BeSr₆Si₆O₁₈ (P4₂/mcm) was studied in ML-r²SCAN (remark: without LO-TO splitting), where its highest zone-center phonon equals 1098 cm⁻¹. The neutral scandium vacancy in RhSc₂Bi₃O₉ (P-3m1) (Sc-rich) was studied in ML-r²SCAN, where its formation energy equals 10.0 eV.